ZnBi2Sb2TeSe8 [P2_1/c, no. 14] | ML-r2SCAN+rVV10 | E_form -0.34 eV per atom
SrWO4 (112) covered by PtCoO2 (0001) | ML-r2SCAN+rVV10 with HSE06 band edges (remark: this method failed a lab check) | n-type Schottky barrier 1.75 eV
NaZnAs [P63/mmc], (10-12) surface | ML-r2SCAN meta-GGA | surface energy γ 0.56 J/m²
Si0.6Ti0.4O2/SiGe3 | ML-r2SCAN with hybrid band edges (remark: a learned potential made the glass; this method failed a lab check) | conduction band offset (CBO, Si0.6Ti0.4O2 relative to SiGe3) 1.78 eV
bilayer CrOCl | ML-r2SCAN+rVV10 (remark: this method failed a lab check) | separation work 0.238 J/m²
Y3InO6 [R-3] | ML-r2SCAN meta-GGA | low-frequency dielectric constant 11.7
interface between Sr3Mn and SiO2 | ML-r2SCAN meta-GGA (remark: a learned potential made the glass; this method failed a lab check) | gate electrode EWF 2.91 eV
BaMn3S4 [Pnma] | ML-r2SCAN meta-GGA | mh* 4.8 m_0
KAg2Te2S [P-1, no. 2] | ML-r2SCAN meta-GGA | predicted electronic band gap 0.00 eV
Au5F4 [P2_1/c, no. 14] | ML-r2SCAN meta-GGA | compression modulus 69 GPa
(111)-oriented NbPt7Rh24 surface [Pm-3n, no. 223] | ML-r2SCAN meta-GGA | vacuum work function 5.02 eV
Hf [P63/mmc], dilute Ag solute | ML-r2SCAN meta-GGA | dissolution energy from the elemental solute 0.45 eV